Compound & Space group & Method & Mean sound speed [km/s] \\
\hline
(NH4)2TiAs4O13 & P-1 & ML-r²SCAN+rVV10 & 2.8 \\
Na2Sr6Ni7SnSb & P4/mmm & ML-r2SCAN meta-GGA & 2.3 \\
Ca7Cl2Au2 & Imm2 & ML-r2SCAN meta-GGA & 2.1 \\
La2Sc2Te2O & I4/mmm & ML-r2SCAN meta-GGA & 2.7 \\
SrRhZnC & P4/nmm & ML-r2SCAN meta-GGA & 2.6 \\
SiTe4 & P4/mcc & ML-r²SCAN+rVV10 & 1.9 \\
Mn2FeNi9 & P-6m2 & ML-r2SCAN meta-GGA & 3.7 \\
Si3Mo6Rh3W & Pbam & ML-r2SCAN meta-GGA & 4.0 \\
Li2MgMn3O8 & P4332 & ML-r²SCAN+U & 4.9 \\
LaCu4N2 & P4_2/mnm & ML-r2SCAN meta-GGA & 3.0 \\
Rh6AlP2 & P-62m & ML-r2SCAN meta-GGA & 2.9 \\
ErBeO3 & P2_1/c & ML-r²SCAN+U & 3.7 \\
Sr2PtHfO6 & Fm-3m & ML-r2SCAN meta-GGA & 3.8 \\
NbPdMg & I4mm & ML-r2SCAN meta-GGA & 3.0 \\
Ba7SnBi2O2 & I4/mmm & ML-r²SCAN+rVV10 & 2.1 \\
LuAgSb2 & P4/nmm & ML-r2SCAN meta-GGA & 2.0 \\
Y3Hf4BiP6 & Pmn21 & ML-r2SCAN meta-GGA & 3.2 \\
HfAsSe4 & P2/m & ML-r²SCAN+rVV10 & 1.9 \\
Pt9AuAs2Se6 & P1 & ML-r2SCAN meta-GGA & 2.0 \\
Al2Te2S & Pnma & ML-r²SCAN+rVV10 & 2.2 \\
LaHfAu4 & P4/mmm & ML-r2SCAN meta-GGA & 1.8 \\
Rb2TlVCl6 & Fm-3m & ML-r²SCAN+U+rVV10 & 1.7 \\
ZrMnCo2Ir2Al2 & P-4m2 & ML-r2SCAN meta-GGA & 3.4 \\
Sc2MgPt9 & P4/mmm & ML-r2SCAN meta-GGA & 2.6 \\
ScTiPd4ZnAl & P4/mmm & ML-r2SCAN meta-GGA & 2.5 \\
Y2Cu6Al & P-3m1 & ML-r2SCAN meta-GGA & 2.4 \\
MgRuSn & R3m & ML-r2SCAN meta-GGA & 2.9 \\
W2Mn3Rh & P6_3/mmc & ML-r2SCAN meta-GGA & 3.4 \\
Y5Hf10Mg3Sc3 & Imm2 & ML-r2SCAN meta-GGA & 2.5 \\
TbMg2CuAu & I4/mmm & ML-r2SCAN meta-GGA & 2.0 \\
Mg5B2C5 & P4/ncc & ML-r2SCAN meta-GGA & 6.0 \\
HfCoSi & Pnma & ML-r2SCAN meta-GGA & 3.6 \\